At the ML-r2SCAN+rVV10 level, Zn(OH)Cl in P63mc shows a conduction-band density-of-states effective mass of 0.34 m₀.
At the ML-r2SCAN+rVV10 level, Tl2CaThS4 in P3m1 shows a conduction-band density-of-states effective mass of 2.7 m₀.
At the ML-r2SCAN meta-GGA level, CsRb2CaF5 in Immm shows a conduction-band density-of-states effective mass of 0.54 m₀.
According to ML-r2SCAN+U, Sr4NiRe2O12 in R-3m has a conduction-band density-of-states effective mass of 4.8 m₀.
At the ML-r2SCAN meta-GGA level, LaTiSbO6 in P-31c shows a conduction-band density-of-states effective mass of 2.7 m₀.
At the ML-r2SCAN meta-GGA level, Ru4Se3SO4 in P213 shows a conduction-band density-of-states effective mass of 1.62 m₀.
According to ML-r2SCAN meta-GGA, RaCaMo2O8 in I-4m2 has a conduction-band density-of-states effective mass of 1.29 m₀.
At the ML-r2SCAN+rVV10 level, Ge26H22O10 in P-1 shows a conduction-band density-of-states effective mass of 2.25 m₀.
At the ML-r2SCAN meta-GGA level, LiVRuGe in P1 shows a conduction-band density-of-states effective mass of 1.23 m₀.
According to ML-r2SCAN+rVV10, Na6Li6Th3InSe13 in P-1 has a conduction-band density-of-states effective mass of 2.18 m₀.
According to ML-r2SCAN+rVV10, Al4Ir3Au9S18O6 in C2/m has a conduction-band density-of-states effective mass of 1.59 m₀.
According to ML-r2SCAN+U, Cs2LiMnS4 in Cmc21 has a conduction-band density-of-states effective mass of 3.5 m₀.